Estimates for ideal, clean interfaces

ML-estimated r2SCAN+rVV10 gives Pnnm NiSb2(101) on F-43m ZnTe(110) (remark: this method failed a lab check: work of separation) a separation work of 0.62 J m⁻².
ML-estimated r2SCAN+rVV10 predicts that Li (100) [Im-3m] on BaCO3 (101) [Pnma] (remark: this method failed a lab check: work of separation) has a separation work of 0.75 J m⁻².
ML-estimated r2SCAN+rVV10 gives ScRh3 (111) [Pm-3m] on BiOCl (001) [P4/nmm] (remark: this method failed a lab check: work of separation) a separation work of 0.79 J m⁻².
ML-estimated r2SCAN+rVV10 predicts that the interface between K (110) and NbB (010) (remark: this method has passed no lab check, and failed one on pairs that react) has an ideal work of separation (W_sep) of 0.74 J m⁻².
ML-estimated r2SCAN+rVV10 gives Fm-3m TaC(100) on Cmcm ScGe2(010) a separation work of 1.83 J m⁻².
ML-estimated r2SCAN+rVV10 gives Pt (110) [Fm-3m] on Ti5Si4 (101) [P41212] a separation work of 5.55 J m⁻².
ML-estimated r2SCAN+rVV10 predicts that Nb4O5 (100) [P42/nmc] on BiFeO3 (11-20) [R3c] (remark: this method failed a lab check: work of separation) has a separation work of 2.82 J m⁻².
ML-estimated r2SCAN+rVV10 predicts that Cr (100) [Im-3m] on LaSeF (10-10) [P63/mmc] (remark: this method failed a lab check: work of separation) has a separation work of 0.5 J m⁻².
ML-estimated r2SCAN+rVV10 predicts that Ni3Sn4 (100) [C2/m] on AuZn (111) [Pm-3m] has a separation work of 2.54 J m⁻².
ML-estimated r2SCAN+rVV10 gives CdO (100) [Fm-3m] on MgWO4 (010) [P2/c] a separation work of 1.03 J m⁻².
ML-estimated r2SCAN+rVV10 predicts that In (101) [I4/mmm] on LaZn (111) [Pm-3m] has a separation work of 2.08 J m⁻².
ML-estimated r2SCAN+rVV10 gives ScPdSb (110) [F-43m] on HfS2 (0001) [P-3m1] a separation work of 0.73 J m⁻².
ML-estimated r2SCAN+rVV10 predicts that Ho (0001) [P63/mmc] on PtSi (100) [Pnma] has a separation work of 4.08 J m⁻².
ML-estimated r2SCAN+rVV10 gives the interface between Mg (0001) and β-silicon nitride-structured Si3N4 (10−10) (remark: this method failed its lab check) an ideal work of separation (W_sep) of 1.14 J m⁻².
ML-estimated r2SCAN+rVV10 predicts that Ag (100) [Fm-3m] on AuSn (10-11) [P63/mmc] has a separation work of 1.71 J m⁻².
ML-estimated r2SCAN+rVV10 gives Fm-3m SnTe(100) on I-4 ZnIn2Te4(100) a separation work of 0.4 J m⁻².